# Output of a DFT surrogate for known or invented materials (not simulated directly)

| crystal | theory | remark | work of separation per unit area [J/m²] |
|---|---|---|---|
| Fm-3m Pt(111) on a C2/m SrBi2O4(100) substrate | ML-r²SCAN+rVV10 | this method failed a lab check | 0.97 |
| Pm-3m ScAl3(100) on a Fm-3m Cu(111) substrate | ML-r²SCAN+rVV10 | this method failed a lab check | 3.08 |
| Pmc2_1 AlGaN2(110) [wurtzite (10-10)] on an I4_1/amd HfSiO4(101) substrate | ML-r²SCAN+rVV10 | this method failed a lab check | 1.86 |
| R-3m KPrTe2(0001) on a P4_2/mnm MoO2(101) substrate | ML-r²SCAN+rVV10 | this method failed a lab check | 0.51 |
| R-3m Ba3Nb2O8(01-12) on a Fm-3m Rb2Te(111) substrate | ML-r²SCAN+rVV10 | this method failed a lab check | 0.45 |
| Fm-3m SrS(100) on a P4/nmm PrOI(001) substrate, fit 2 | ML-r²SCAN+rVV10 | this method failed a lab check | 0.27 |
| F-43m LiZnP(110) on R-3m GeSb2Te4(0001) | ML-r²SCAN+rVV10 | this method failed a lab check | 0.38 |
| Pm-3m YPd3(110) on a Fm-3m CdO(100) substrate | ML-r²SCAN+rVV10 | this method failed a lab check | 2.10 |
| C2/m Ni3Sn4(20-1) on Fm-3m MgS(100), fit 2 | ML-r²SCAN+rVV10 | this method failed a lab check | 0.62 |
| Im-3m Ta(100) on a P6_3/mmc Ti2GaC(0001) substrate | ML-r²SCAN+rVV10 | this method failed a lab check | 4.10 |
| I4/mcm Ni2B(211) on a Pmmn Cu3Al(021) substrate | ML-r²SCAN+rVV10 | this method failed a lab check | 3.71 |
| Pbam Ru5Si3(100) on P63mc AlN(0001)A, fit 2 | ML-r²SCAN+rVV10 | this method failed a lab check | 3.79 |
| P63/mmc Ti(10-10) on C2/m Nb2Se(001) | ML-r²SCAN+rVV10 | this method failed a lab check | 2.78 |
| Fm-3m SnTe(100) on F-43m BeSe(110) | ML-r²SCAN+rVV10 | this method failed a lab check | 0.25 |
| P63/mmc MoTe2(0001) on P4/mbm Nb3Si2(100), fit 3 | ML-r²SCAN+rVV10 | this method failed a lab check | 1.33 |
| Fm-3m ZrN(100) on a P4_2/mnm GeO2(110) substrate | ML-r²SCAN+rVV10 | this method failed a lab check | 2.04 |
| P4/nmm LiOH(001) on a R-3m Tl2O(0001) substrate | ML-r²SCAN+rVV10 | this method failed a lab check | 0.23 |
| P21/m Ta2Se3(10-1) on F-43m SiC(100), fit 2 | ML-r²SCAN+rVV10 | this method failed a lab check | 1.70 |
| P6_3/mmc La(0001) on a Cmc2_1 Cs2S3(010) substrate | ML-r²SCAN+rVV10 | this method failed a lab check | 1.61 |
| Fm-3m TiN(100) on an I4/mcm Ba3SiO5(112) substrate | ML-r²SCAN+rVV10 | this method failed a lab check | 0.59 |
| Fm-3m BaTe(100) on Fm-3m VN(100) | ML-r²SCAN+rVV10 | this method failed a lab check | 0.62 |
| R-3m LiRhO2(0001) on a Fm-3m Pd(111) substrate, fit 2 | ML-r²SCAN+rVV10 | this method failed a lab check | 1.19 |
| Fm-3m YB12(111) on a P6_3/mmc Al5C3N(0001) substrate | ML-r²SCAN+rVV10 | this method failed a lab check | 1.58 |
| P63mc GaN(10-10) on I4/mcm SrS2(112) | ML-r²SCAN+rVV10 | this method failed a lab check | 1.21 |
| P6/mmm TaB2(0001) on a Pca2_1 Bi2MoO6(100) substrate | ML-r²SCAN+rVV10 | this method failed a lab check | 3.35 |
| P2_1/m HfS3(001) on a Pnnm FeAs2(010) substrate | ML-r²SCAN+rVV10 | this method failed a lab check | 0.29 |
| Fm-3m Ir(110) on a Fm-3m NdSb(100) substrate, fit 2 | ML-r²SCAN+rVV10 | this method failed a lab check | 3.16 |
| P-3m1 MgCl2(0001) on a P2_1/c As2Se3(010) substrate | ML-r²SCAN+rVV10 | this method failed a lab check | 0.19 |
| P4/nmm ZrS(001) on a Fd-3m La2Zr2O7(110) substrate | ML-r²SCAN+rVV10 | this method failed a lab check | 0.63 |
| P63/mmc K3As(0001) on P63/mmc LiNbO2(0001) | ML-r²SCAN+rVV10 | this method failed a lab check | 1.15 |
| R-3m Pt3Te4(0001) on Fm-3m TaN(100) | ML-r²SCAN+rVV10 | this method failed a lab check | 1.20 |
| Im-3m Ta(110) on a P31c Si3N4(10-10) substrate | ML-r²SCAN+rVV10 | this method failed a lab check | 3.75 |